crystal  method  remark  form. energy [eV atom⁻¹]
amorphous Al54Si34La12 oxide  ML-r2SCAN  a learned potential made the glass  -3.1
SiScOxNy glass (Si:Sc = 94:6, O:N = 72:28)  ML-r2SCAN  a learned potential made the glass  -2.3
Ge0.36Si0.16Sb0.1Se0.38 glass  ML-r2SCAN+D3  a learned potential made the glass  -0.1
Ge0.1Si0.27Te0.63 glass  ML-r2SCAN+D3  a learned potential made the glass  0.0
TeLaScOxNy glass (Te:La:Sc = 62:24:14, O:N = 80:20)  ML-r2SCAN  a learned potential made the glass  -1.9
amorphous As85Mg15 oxide  ML-r2SCAN  a learned potential made the glass  -2.0
Ga0.23Si0.23As0.12Te0.42 glass  ML-r2SCAN+D3  a learned potential made the glass  -0.1
SiSrOxNy glass (Si:Sr = 94:6, O:N = 70:30)  ML-r2SCAN  a learned potential made the glass  -2.3
Sr0.51Si0.26Ta0.23O1.605 glass  ML-r2SCAN  a learned potential made the glass  -3.2
Ge0.24Si0.06Se0.7 glass  ML-r2SCAN+D3  a learned potential made the glass  -0.2
Ga0.2Ge0.39Se0.36S0.05 glass  ML-r2SCAN+D3  a learned potential made the glass  -0.2
SiYOxNy glass (Si:Y = 81:19, O:N = 70:30)  ML-r2SCAN  a learned potential made the glass  -2.4
amorphous Si78Al22 oxynitride with 5% N  ML-r2SCAN  a learned potential made the glass  -2.8
Si0.52Sr0.43Ti0.05O1.57 glass  ML-r2SCAN  a learned potential made the glass  -3.1
Ge0.42Se0.58 glass  ML-r2SCAN+D3  a learned potential made the glass  -0.2
Ge0.12Sb0.35Te0.53 glass  ML-r2SCAN+D3  a learned potential made the glass  0.0
Si0.69La0.23Ta0.08O1.925 glass  ML-r2SCAN  a learned potential made the glass  -3.1
Ge0.1As0.37Sb0.16Te0.18Se0.19 glass  ML-r2SCAN+D3  a learned potential made the glass  0.0
SrSiYOxNy glass (Sr:Si:Y = 45:41:14, O:N = 64:36)  ML-r2SCAN  a learned potential made the glass  -2.5
amorphous Sb11Se89  ML-r2SCAN+D3  a learned potential made the glass  0.0
SiMgTiOxNy glass (Si:Mg:Ti = 58:26:16, O:N = 69:31)  ML-r2SCAN  a learned potential made the glass  -2.3
Ta0.6Al0.27Y0.13O2.1 glass  ML-r2SCAN  a learned potential made the glass  -3.1
amorphous Al75Mn18Si7 oxide  ML-r2SCAN  a learned potential made the glass  -2.9
As0.56Sb0.44 glass  ML-r2SCAN+D3  a learned potential made the glass  0.0
amorphous Ba52Ga48 oxynitride with 27% N  ML-r2SCAN  a learned potential made the glass  -2.1
amorphous Sb87Sc13 oxynitride with 29% N  ML-r2SCAN  a learned potential made the glass  -1.4
As0.51Te0.49 glass  ML-r2SCAN+D3  a learned potential made the glass  0.1
SiAlYOxNy glass (Si:Al:Y = 82:9:9, O:N = 64:36)  ML-r2SCAN  a learned potential made the glass  -2.2
Ge0.56Sb0.08Te0.36 glass  ML-r2SCAN+D3  a learned potential made the glass  0.1
Ge0.08As0.14Sb0.25Te0.33Se0.2 glass  ML-r2SCAN+D3  a learned potential made the glass  0.0
Si0.81Mg0.19O1.81 glass  ML-r2SCAN  a learned potential made the glass  -2.9
Si0.55Sr0.37La0.08O1.59 glass  ML-r2SCAN  a learned potential made the glass  -3.2